According to ML-r2SCAN, HfScMgLi3N4 in Cm has a formation energy of -1.3 eV per atom.
According to ML-r2SCAN, AlNbMn2Hf2 in P63/mmc has a formation energy of -0.2 eV per atom.
According to ML-r2SCAN, Ag3Ba in Fm-3m has a formation energy of -0.1 eV per atom.
At the ML-r2SCAN level, MoPdP2 in I212121 shows a formation energy of -0.5 eV per atom.
At the ML-r2SCAN level, AlW4Nb5 in P4/mmm shows a formation energy of -0.1 eV per atom.
At the ML-r2SCAN+U level, ZnCaAs2O7 in P-1 shows a formation energy of -2.0 eV per atom.
According to ML-r2SCAN, Mn5Si5Ni3Pd2Ru5 in I4/mmm has a formation energy of -0.5 eV per atom.
At the ML-r2SCAN level, AgBiTi4 in C2/m shows a formation energy of -0.1 eV per atom.